Surrogate-model predictions

Au interstitial carrying total charge +1 in YF3 (space group Pnma) (orthorhombic) was studied in ML-HSE06, where its migration barrier equals 1.16 eV.
Within ML-HSE06, a P atom occupying an In site beside an Al atom occupying an In site in zinc-blende InP is found to have a charge-neutral pair binding energy of 0.11 eV.
A nearest-neighbor pair of zinc substituting for aluminum and tantalum at an aluminum site in α-Al2O3 was studied in ML-estimated HSE06, where its Fermi-level-dependent binding energy at the valence band's top equals -0.33 eV.
Substitutional Ta on the Zn site adjacent to the Te-on-O substitution in wurtzite ZnO was studied in ML-predicted HSE06 (remark: shallow levels aren't counted), where its transition level above valence band (+2/+1) equals 2.15 eV.
Within surrogate HSE06, a defect pair of vanadium at a substitutional site and a Cr interstitial defect in cubic C (space group Fd-3m, #227) (remark: shallow levels aren't counted) is found to have a transition level below conduction band (+1/0) of 2.06 eV.
Ba_Si–V_Si pair in the -4 charge state in Si (space group Fd-3m) (diamond-cubic) was studied in surrogate r2SCAN, where its hopping barrier for long-range diffusion equals 2.47 eV.
The first-neighbour pair formed by Te occupying one S site and a vacancy left by a missing Mo atom in 2H-MoS2 (space group P63/mmc) was studied in ML-predicted HSE06 (remark: shallow levels aren't counted), where its 0/-1 level, VBM-referenced equals 0.36 eV.
Within surrogate HSE06, Ca on Zr's site next to Ga on O's site in monoclinic ZrO2 is found to have a binding energy with pair and constituents neutral of 4.56 eV.
The Sc_Ga-O_i pair in wurtzite GaN was studied in estimated HSE06 (remark: shallow levels aren't counted), where its thermodynamic 0/-2 level above the valence band equals 2.49 eV.
Interstitial Ge atoms with charge -2 in ZnS (space group F-43m) (zinc-blende) was studied in surrogate r2SCAN, where its migration barrier equals 0.95 eV.
Within surrogate HSE06, Ta hopping via vacancies in GaSb (space group F-43m) (zinc-blende, on Ga's site, paired with a vacancy of Ga, charge -2) is found to have an energy barrier for diffusion (excluding formation) of 1.94 eV.
A complex of C substituting for O and a Cr atom at an interstitial site in bixbyite In2O3 was studied in ML-estimated HSE06, where its binding energy with pair and constituents neutral equals 1.73 eV.
Ag migration by the vacancy mechanism in Pt (space group Fm-3m) (fcc, on Pt's site, paired with a vacancy of Pt) was studied in ML-estimated r2SCAN, where its long-range migration barrier equals 1.43 eV.
Within ML-estimated HSE06, the first-neighbour pair formed by one Co atom in an interstitial position and one Cu atom in place of a host Ge atom in tetragonal GeO2 is found to have a stabilization energy of the pair in Cu_Ge(-2) + Co_i(+2) → Cu_Ge–Co_i(0) of 2.98 eV.
Interstitial Co next to interstitial H in 4H-SiC (space group P63mc) was studied in ML-predicted HSE06, where its binding energy for E_F pinned at the valence band's top equals -0.47 eV.
The nearest-neighbour pair of Ga at a site normally held by Sn and the Zr-on-Sn substitution in α-SnO (space group P4/nmm) was studied in ML-predicted HSE06, where its complex binding energy for total charge -1 equals 0.05 eV.
The Sr_Hf-Te_O complex in HfO2 (space group Pca21) was studied in ML-estimated HSE06 (remark: shallow levels aren't counted), where its -2/-4 level relative to the VBM equals 5.84 eV.
The +2 state of diffusing Sn interstitials in Y3Al5O12 (garnet) was studied in surrogate r2SCAN, where its rate-limiting migration barrier equals 1.12 eV.
Within ML-predicted HSE06, the nearest-neighbour pair of the Si-on-Ga substitution and a single Be interstitial in zinc-blende GaP (space group F-43m) is found to have a complex binding energy for total charge +1 of 0.37 eV.
Within surrogate HSE06, a P atom occupying an O site beside substitutional As on the O sublattice in β-Ga2O3 (remark: shallow levels aren't counted) is found to have a transition level below conduction band (+1/0) of 1.77 eV.
Within ML-estimated HSE06, a Na atom at an interstitial site beside a Ge vacancy in germanium is found to have a pair binding energy (v_Ge(-3) + Na_i(+1) → v_Ge–Na_i(-2)) of 1.25 eV.
Within ML-estimated HSE06, the As_Ga-Ta_Ga pair in cubic GaAs is found to have a binding energy of the neutral pair of 0.37 eV.
Y in place of one Zr atom paired with a Zn_Zr substitution in HfZrO4 (space group Pc) (an ordered alloy) was studied in ML-predicted HSE06, where its binding energy, neutral complex from neutral partners equals 0.83 eV.
Be substituting Ti and migrating via a Ti vacancy in charge state -6 in TiO2 (space group P42/mnm) (rutile) was studied in surrogate r2SCAN, where its activation energy for migration equals 1.47 eV.
Within ML-predicted HSE06, a nearest-neighbor pair of a Li_i interstitial and an extra, interstitial Fe atom in α-quartz SiO2 (space group P3221) (remark: shallow levels aren't counted) is found to have an energy of the +3/+2 transition below the conduction band bottom of 7.01 eV.
The Ca_B-Ga_B complex in cubic BAs (space group F-43m) was studied in surrogate HSE06, where its binding energy for Ca_B(+1) + Ga_B(0) → Ca_B–Ga_B(+1) equals 0.16 eV.
Within ML-estimated HSE06, a nearest-neighbor pair of a W atom occupying a B site and substitutional W on the B sublattice in c-BN is found to have a pair binding energy (W_B(-1) + W_B(0) → W_B–W_B(-1)) of 2.27 eV.
One Ga atom in an interstitial position immediately neighbouring Nb substituting for Ga in InGaZnO4 (space group P2/m) (an ordered alloy) was studied in ML-estimated HSE06 (remark: shallow levels aren't counted), where its transition level for +5/+3 relative to the VBM equals 2 eV.
S on interstitial sites in the +2 charge state in ZrSiO4 (space group I41/amd) (zircon-type) was studied in ML-predicted HSE06, where its migration enthalpy equals 1.44 eV.
Mo on Zn's site next to Ta on Zn's site in zinc-blende ZnTe was studied in surrogate HSE06 (remark: shallow levels aren't counted), where its distance of the +2/+1 level below the conduction band equals 1.95 eV.